- Mo₃Sb₂O₁₂ (Pbcn), (1 1 1) face: ML-r2SCAN ionization energy 7.5 eV
- Na4Sr(CN2)3 (P4/mmm), (001) surface: ML-r2SCAN ionization energy 3.2 eV
- Ba₂FeO₃F (P4/nmm), (0 0 1) face: ML-r²SCAN+U+rVV10 ionization energy 3.6 eV
- CuGaZrSe₃ (Cmcm), (1 9 1) face: ML-r2SCAN ionization energy 5.1 eV
- BiGa₂S₄ (P4/nnc), (1 0 0) face: ML-r2SCAN ionization energy 6.5 eV
- Cs₂CdGeSe₄ (Pca2₁), (2 1 0) face: ML-r²SCAN+rVV10 ionization energy 4.6 eV
- SrCaGeS₄ (P2₁/m), (1 0 1) face: ML-r2SCAN ionization energy 5.4 eV
- Ba2SrHg6O9 (Imma), (001) surface: ML-r²SCAN+rVV10 ionization energy 4.8 eV
- Sr2NiO4 (Pbam), (100) surface: ML-r2SCAN ionization energy 4.1 eV
- SrCa₃Cu₆O₁₀ (P1), (1 0 3̄) face: ML-r2SCAN ionization energy 4.4 eV
- CaLa₂IrO₆ (P2₁/c), (1 1 2̄) face: ML-r2SCAN ionization energy 4.2 eV
- Sr₂Mn₂O₅ (Cmmm), (0 1 0) face: ML-r2SCAN ionization energy 3.8 eV
- Cs2GeO3 (Cmce), (010) surface: ML-r2SCAN ionization energy 3.7 eV
- CaBi₂SiO₆ (Cc), (1 1 1̄) face: ML-r2SCAN ionization energy 5.4 eV
- Zn₂SeS (Pna2₁), (2 1 0) face: ML-r²SCAN+rVV10 ionization energy 6.2 eV
- Pb₂Bi₂O₇ (Fd3̄m), (1 1 0) face: ML-r²SCAN+rVV10 ionization energy 5.8 eV
- Ba₃Na₂LiAl₃As₄P₂ (C2/m), (1 1 1) face: ML-r2SCAN ionization energy 3.5 eV
- Ba2HfS4 (I4/mmm), (001) surface: ML-r²SCAN+rVV10 ionization energy 4.7 eV
- Na₅La₂Y₃F₂₀ (P2₁/c), (0 1 0) face: ML-r2SCAN ionization energy 8.4 eV
- MgReN₃ (Cmme), (1 0 2) face: ML-r2SCAN ionization energy 5.6 eV
- Na₆LiSc₁₄As₇O₁₄ (R3̄), (112̄0) face: ML-r²SCAN+rVV10 ionization energy 3.0 eV
- K₂BaThS₄ (P2/m), (0 0 1) face: ML-r²SCAN+rVV10 ionization energy 2.9 eV
- Mg3Ta2S8 (P-1), (01-1) surface: ML-r²SCAN+U+rVV10 ionization energy 6.5 eV
- AgMg2BSe4 (I-42m), (001) surface: ML-r²SCAN+rVV10 ionization energy 6.1 eV
- BaSr₂I₆ (C2/c), (0 0 1) face: ML-r2SCAN ionization energy 6.4 eV
- SrTi₂O₅ (Cmcm), (0 1 0) face: ML-r2SCAN ionization energy 6.0 eV
- GdInSe2 (R-3m), (01-15) surface: ML-r2SCAN ionization energy 4.3 eV
- Te₂SeO₇ (Pmn2₁), (0 1 0) face: ML-r²SCAN+D4 ionization energy 8.5 eV
- FeIr₆Br₁₂ (R3̄), (011̄2) face: ML-r²SCAN+rVV10 ionization energy 5.5 eV
- LiV₂ZnCo₂CuO₁₁ (P1̄), (0 0 1) face: ML-r²SCAN+rVV10 ionization energy 7.0 eV
- HgSc₂O(BO₃)₂ (R32), (101̄4) face: ML-r2SCAN ionization energy 6.8 eV
- CdTlBr₅ (P2₁), (1 0 1̄) face: ML-r2SCAN ionization energy 7.3 eV